Output of a DFT surrogate (not simulated directly):

With ML-r2SCAN+rVV10, we obtain for amorphous Mg56Hf37Sr7 oxynitride with 6% N (remark: a learned potential made the glass) a per-atom formation energy of -3.16 eV/atom.
With ML-r²SCAN, we obtain for amorphous W55B17Mo28 (remark: a learned potential made the glass) a per-atom formation energy of 0.23 eV/atom.
Calculations on amorphous TaSeS (atomic ratio Ta:Se:S = 4:52:44) with ML-r2SCAN+rVV10 (remark: a learned potential made the glass) yield a per-atom formation energy of 0.04 eV/atom.
Calculations on amorphous Zr–Si–B–O–N (27.1 at.% Zr, 8.2 at.% Si, 1.9 at.% B, 42.1 at.% O and 20.8 at.% N) with ML-r2SCAN+rVV10 (remark: a learned potential made the glass) yield a per-atom formation energy of -2.76 eV/atom.
Calculations on amorphous Hf–Y–La–O (27 at.% Hf, 4.8 at.% Y, 2.8 at.% La and 65.4 at.% O) with ML-r2SCAN+rVV10 (remark: a learned potential made the glass) yield a per-atom formation energy of -3.77 eV/atom.
With ML-r2SCAN+rVV10, we obtain for amorphous Co58H26N16 at 1.426 g/cm³ (remark: a learned potential made the glass) a per-atom formation energy of 0.26 eV/atom.
Calculations on amorphous Hf–Ba–Ti–O (23.9 at.% Hf, 8.7 at.% Ba, 3.6 at.% Ti and 63.8 at.% O) with ML-r2SCAN+rVV10 (remark: a learned potential made the glass) yield a per-atom formation energy of -3.62 eV/atom.
Calculations on amorphous B–Si–Sr–O (20.9 at.% B, 12 at.% Si, 5.8 at.% Sr and 61.2 at.% O) with ML-r2SCAN+rVV10 (remark: a learned potential made the glass) yield a per-atom formation energy of -2.81 eV/atom.
With ML-r2SCAN+rVV10, we obtain for amorphous W–Ba–O (23.8 at.% W, 2.4 at.% Ba and 73.8 at.% O) (remark: a learned potential made the glass) a per-atom formation energy of -2.32 eV/atom.
Calculations on amorphous Zr–B–Mg–O–N (30.2 at.% Zr, 8.7 at.% B, 2.5 at.% Mg, 24 at.% O and 34.6 at.% N) with ML-r2SCAN+rVV10 (remark: a learned potential made the glass) yield a per-atom formation energy of -2.24 eV/atom.
With ML-r2SCAN+rVV10, we obtain for amorphous Hf–La–Zr–Si–O (18.3 at.% Hf, 7.6 at.% La, 6.2 at.% Zr, 2.4 at.% Si and 65.4 at.% O) (remark: a learned potential made the glass) a per-atom formation energy of -3.70 eV/atom.
Calculations on amorphous As oxynitride with 17% N with ML-r2SCAN+rVV10 (remark: a learned potential made the glass) yield a per-atom formation energy of -1.31 eV/atom.